Output of a DFT surrogate (not simulated directly):

We ran ML-DFT-r2SCAN on Rb2Na8CaH2F10 in No. 12 and found that its valence-band hole effective mass is 9.8 m_0. We ran ML-DFT-r2SCAN on Ti3Sn in No. 221 and found that its average linear thermal expansivity at room temperature is 9.5 ppm/°C. We ran ML-DFT-r2SCAN on Rb3ScO3 in No. 12 and found that its estimated energy band gap is 3.04 eV. When Sr7Cu3AgP13 in No. 123 is calculated with ML-DFT-r2SCAN, the formation energy per atom is -0.81 eV atom⁻¹. We ran ML-DFT-r2SCAN on NbCr2 on AlN(000-1) and found that its γ_int is 2.73 J m-2. We ran ML-r²SCAN and r²SCAN+rVV10 on HoCuTeS in No. 156 and found that its optical dielectric constant is 9.1. We ran ML-r²SCAN+rVV10 on the (1 0 3) facet of Cs2CaCl4 in No. 139 and found that its VBM depth below vacuum is 6.61 eV. We ran ML-DFT-r2SCAN on ScB in No. 63 and found that its bulk modulus B is 117 GPa.